Machine-learning estimates, not calculations

compound  space group  system  theory  remark  result
2H-tungsten(IV) selenide  No. 194  pair made of a vacancy on the W sublattice and Ni in an interstitial position  ML-HSE  shallow levels aren't counted  transition level above valence band (-1/-2) 0.87 eV
indium gallium zinc oxide (InGaZnO₄)  No. 10  pair made of a F-on-O substitution and Cr in an interstitial position, an ordered alloy  ML-estimated HSE  -  binding energy (positive if they attract) (between neutral defects) 0.24 eV
yttrium aluminium garnet (Y₃Al₅O₁₂)  No. 230  Cd diffusing interstitially, garnet, doubly positive  surrogate r²SCAN  -  migration barrier 0.62 eV
monoclinic ZrO2  P21/c  P on Zr's site next to Ta on Zr's site  ML-predicted HSE  shallow levels aren't counted  transition level above valence band (0/-2) 4.74 eV
ZnTe  F-43m  Ta migration by the interstitial mechanism, zinc-blende, charge +5  ML-predicted HSE  -  migration barrier 1.86 eV
h-boron nitride  No. 194  pair made of a Hf-on-B substitution and a Si-on-B substitution  ML-HSE  shallow levels aren't counted  transition level below conduction band (-1/-2) 0.35 eV
TiN  Fm-3m  Pt migration by the vacancy mechanism, rock-salt, on N's site, paired with a vacancy of N  ML-r²SCAN  -  migration barrier 3.71 eV
zinc-blende gallium monoarsenide  No. 216  pair made of a B-on-Ga substitution and F in an interstitial position  ML-HSE  -  binding energy (positive if they attract) (B_Ga(0) + F_i(-1) → B_Ga–F_i(-1)) 0.08 eV